Surrogate-model predictions

[ML-estimated r2SCAN+rVV10] Ti(0001) deposited on Pt₂Te₃(0001): work of separation = 2.2 J/m²
[ML-estimated r2SCAN+rVV10] ZrC(100) deposited on HfSi(210): work of separation = 2.1 J/m²
[ML-estimated r2SCAN+rVV10] Zr(0001)/AlPO₄(10−12) (remark: this method failed a lab check: a work of adhesion's change between two substrates): work of separation = 1.9 J/m²
[ML-estimated r2SCAN+rVV10] TiIr₃(100) deposited on NaF(100) (remark: this method failed a lab check: work of separation): work of separation = 0.5 J/m²
[ML-estimated r2SCAN+rVV10] TaAs₂(20-1) deposited on V₃Sb(100): work of separation = 3.1 J/m²
[ML-estimated r2SCAN+rVV10] Pbca HfO2(011) on Pnma SrZnO2(001): work of separation = 2.2 J/m²
[ML-estimated r2SCAN+rVV10] ZrTe₂(0001) deposited on ZnSe(111)A (remark: this method failed a lab check: work of separation): work of separation = 0.3 J/m²
[ML-estimated r2SCAN+rVV10] BaNbO₃(100) deposited on Cu(111): work of separation = 1.4 J/m²
[ML-estimated r2SCAN+rVV10] P42/nmc Nb4O5(100) on I-42d AgInS2(110) (remark: this method failed a lab check: work of separation): work of separation = 2.1 J/m²
[ML-estimated r2SCAN+rVV10] GaAs(100) deposited on MgSe(100): work of separation = 0.8 J/m²
[ML-estimated r2SCAN+rVV10] Ir(111)/C-ended WC(0001) (remark: this method has passed no lab check, and failed one on pairs that react): work of separation = 5.6 J/m²
[ML-estimated r2SCAN+rVV10] CdZnTe₂(100) [zincblende (110)] deposited on Si(110): work of separation = 1.3 J/m²
[ML-estimated r2SCAN+rVV10] Ga(010)/β-gallia-structured Al₂O₃(100) (remark: this method failed a lab check: a work of adhesion's change between two substrates): work of separation = 0.3 J/m²
[ML-estimated r2SCAN+rVV10] TaNi₂(001) deposited on MgB₂(0001): work of separation = 5.3 J/m²
[ML-estimated r2SCAN+rVV10] TmAu(110) deposited on RbNdSe₂(10-11) (remark: this method failed a lab check: work of separation): work of separation = 1 J/m²
[ML-estimated r2SCAN+rVV10] Fd-3m TiW(110) [bcc (110)] on Pm-3m YMg(100): work of separation = 2.7 J/m²
[ML-estimated r2SCAN+rVV10] PdCoO₂(01-12) deposited on MoSe₂(0001) (remark: this method failed a lab check: work of separation): work of separation = 0.6 J/m²
[ML-estimated r2SCAN+rVV10] TaB₂(10-11) deposited on rhombohedral CuAlO₂(01-12) (remark: this method failed a lab check: work of separation): work of separation = 1 J/m²
[ML-estimated r2SCAN+rVV10] TaAs₂(20-1) deposited on Ni(100): work of separation = 3.2 J/m²
[ML-estimated r2SCAN+rVV10] SnSe(100) (Pnma) deposited on Pr₂O₂Te(101): work of separation = 0.6 J/m²
[ML-estimated r2SCAN+rVV10] BaS₃(101) deposited on SrF₂(111): work of separation = 0.4 J/m²
[ML-estimated r2SCAN+rVV10] Ti(0001) deposited on BaAgSb(0001) (remark: this method failed a lab check: work of separation): work of separation = 0.8 J/m²
[ML-estimated r2SCAN+rVV10] MgPd(110) deposited on Mo₃B₂(201): work of separation = 3.3 J/m²
[ML-estimated r2SCAN+rVV10] TiAl₃(112) deposited on AlInN₂(010) [wurtzite (10-10)] (remark: this method failed a lab check: work of separation): work of separation = 2.3 J/m²
[ML-estimated r2SCAN+rVV10] LaRh(010) deposited on TaSi₂(0001): work of separation = 2.7 J/m²
[ML-estimated r2SCAN+rVV10] Tm(10-10) deposited on Ca₄Sb₂O(001) (remark: this method failed a lab check: work of separation): work of separation = 1 J/m²
[ML-estimated r2SCAN+rVV10] Pd₃Sn(111) deposited on TbAs(100): work of separation = 1.8 J/m²
[ML-estimated r2SCAN+rVV10] AgMg(110)/CaMoO₄(001) (remark: this method failed a lab check: a work of adhesion's change between two substrates): work of separation = 0.7 J/m²
[ML-estimated r2SCAN+rVV10] ThRh₃(100) deposited on ZnAl₂Te₄(100) (remark: this method failed a lab check: work of separation): work of separation = 2.6 J/m²
[ML-estimated r2SCAN+rVV10] Pmc21 AlGaN2(010) [wurtzite (10-10)] on F-43m BN(100): work of separation = 2.5 J/m²
[ML-estimated r2SCAN+rVV10] InTaO₄(110) deposited on cubic ZnS(110): work of separation = 1.1 J/m²
[ML-estimated r2SCAN+rVV10] Ag(111) deposited on Fe₃O₄(111): work of separation = 2 J/m²